These notes report only estimates from a machine-learned model of what the named methods would give, not calculations or measurements. Some random noise has been added.

Question: For one W atom in an interstitial position and O occupying one Si site on neighbouring sites in SiGe (F-43m), what is the binding energy (separated minus paired, all defects neutral) in surrogate HSE06? Answer: about 2.2 eV.
System: an extra C atom between lattice sites attached to a complex of one vacancy and four Sn on adjoining lattice sites in silicon (remark: all defects neutral); functional: surrogate HSE06; binding energy of the added interstitial: about 4.0 eV.
Note that the surrogate HSE06 complex binding energy (sum of the two neutral formation energies minus that of the neutral pair) for one Co atom in place of a host Si atom as a nearest neighbour of a single Br atom replacing Si in Si is 2.1 eV.
The surrogate HSE06 result for the neutral-pair binding energy (positive when the pair is more stable than its separate neutral parts) of SiGe with H on the Si sublattice sitting right next to Cu substituting for Ge is 1.2 eV.
The neutral binding energy (referenced to the two isolated neutral defects, positive if pairing is favoured) for Ta at an interstitial site directly beside a single S atom replacing Ge in Ge (Fd-3m), according to surrogate HSE06, is about 1.9 eV.
The pair binding strength (energy by which the neutral pair lies below its separate neutral constituents) for a defect pair in SiGe, ordered as zinc blende (the real alloy is random) with one Hf atom in place of a host Si atom next to an extra Li atom between lattice sites, according to surrogate HSE06, is 0.3 eV.
Our surrogate HSE06 estimate of the incremental binding energy (separate cluster and interstitial minus the combined complex, all neutral) for an extra Mo atom between lattice sites attached to a vacancy with three As on neighbouring lattice sites in Ge is 2.5 eV.
In this work, the neutral-pair binding energy for C at an interstitial site as a nearest neighbour of an interstitial Nb atom in SiGe (F-43m) at the surrogate HSE06 level is 1.60 eV.
Estimated pairing energy (isolated neutral defects minus neutral pair, positive if bound) for the nearest-neighbour configuration of a single Cd atom replacing Ge and the Cu interstitial in SiGe (F-43m) (surrogate HSE06): 1.8 eV.
Surrogate HSE06 | the W_i defect adjacent to Ta occupying one Si site in SiGe, ordered as zinc blende (the real alloy is random) | binding energy (separated minus paired, all defects neutral) | 1.4 eV
The surrogate HSE06 total cluster binding energy for a dopant-vacancy complex of composition Te2Zn2V in Ge (Fd-3m) (remark: all defects neutral) is 6.8 eV.
Our surrogate HSE06 estimate of the interstitial binding energy (relative to the existing neutral cluster and a distant neutral interstitial, positive if bound) for Ge (Fd-3m) containing interstitial Cr attached to a cluster of one C substituted next to a vacancy is about 4.2 eV.
With surrogate HSE06, the stepwise interstitial binding energy for an interstitial vanadium atom held at a vacancy whose nearest neighbours include four P in Si (remark: all defects neutral) is 2.5 eV.
